Estimates, from a fitted model

ML-estimated fundamental gap [eV]:
B0.3Al1.7O3 7.6
Eu₂Ge₂PtSe₆O 1.5
Ba₃.₈Sr₀.₂Hf₃O₁₀ 5.1
K2ReNi3Br12 2.0
Cs₀.₀₈K₁.₉₂LiLuCl₆ 7.3
Na3HoGe2O7 4.8
Cu₆H₁₂Pb₆O₂₄ 2.3
KGa₂Br₇ 4.5
Yb3WBr3O6 3.3
BaCd₁.₉₉Mg₀.₀₁Sb₂ 0.22
WS0.8Se1.2 1.8
In₂AgPS₂ 1.5
CdSbO2Cl 3.2
SrScCu0.9Ag0.1S3 2.2
Zr₀.₀₅MgC₀.₉₅N₂ 4.6
Sr₃Sb₀.₄P₀.₆N 1.2